Neural-network predictions (not first-principles results):

Crystal, Symmetry, Case, Theory, Remark, Result
HfMg9Zr2Se15, P-1, -, ML-r²SCAN+rVV10, -, predicted bandgap energy 1.26 eV
Ti3Zr2La2NaS10, "Cm, #8", -, ML-r²SCAN, -, shear modulus μ 38.1 GPa
glassy Nb19.3Hf10.8O69.9, -, -, ML-r²SCAN+rVV10, a learned potential made the glass, Young's modulus of elasticity 88 GPa
Zr4ZnC2, Cmcm, -, ML-r²SCAN, -, predicted bandgap energy 0.00 eV
glassy Si22.7Mg13.6Ti1.5O62.1, -, -, ML-r²SCAN, a learned potential made the glass, formation energy -2.92 eV per atom
strontium indium phosphide (Sr3In2P4), "Pnnm, #58", -, ML-r²SCAN, without LO-TO splitting, highest Γ-point phonon frequency 313 1/cm
HgCdTe2, Pna21, (210) surface, ML-r²SCAN+rVV10, -, E_vac − E_VBM 5.35 eV
copper magnesium aluminum telluride (CuMg2AlTe4), "I-42m, #121", "(1 0 1) face, from the bulk band edges", ML-HSE, -, E_vac − E_VBM 5.78 eV
"Al3Mg on an a-HfO2 substrate, with 7 O/nm² at the interface", -, -, ML-r²SCAN, a learned potential made the glass, unrelaxed interfacial separation energy per unit area 3.51 J/m^2
"Ba0.5Sr0.5TiO3/SrSnO3 interface, (001) orientation, at the in-plane lattice constant of KNbO3", -, -, an ML model of a dielectric-dependent hybrid+SOC, this method failed a lab check, barrier height for electrons going from Ba0.5Sr0.5TiO3 to SrSnO3 0.27 eV
"a-SiO2/(B,W)O_x/a-HfO2 (B:W = 50:50 in the interlayer)", -, -, ML-r²SCAN, a learned potential made the glass; this method failed a lab check; the HfO2 is largely crystalline, V_th shift -0.211 V
Zr4O5N2, "Amm2, #38", -, ML-rev-vdW-DF2, -, predicted bandgap energy 2.35 eV
NbGeSi30, P1, "neutral Nb vacancy, Nb-rich", ML-r²SCAN, -, ΔE_f 2.72 eV
"monoclinic BiVO4(010)/HfPdSn(110) stack, fit 3", -, -, ML-r²SCAN+rVV10, this method failed a lab check, work of separation 2.07 J/m^2
"film of K2Te(110) on Si(110), fit 3", -, -, ML-r²SCAN+rVV10 with HSE06 band edges, -, barrier height for holes going from K2Te to Si -1.53 eV
lithium barium bromide (Li2BaBr4), "Cmmm, #65", Br self-interstitial (Br_{i}), ML-DD-RSH-CAM, further charges may be stable, (-/0) acceptor level above the valence band 3.12 eV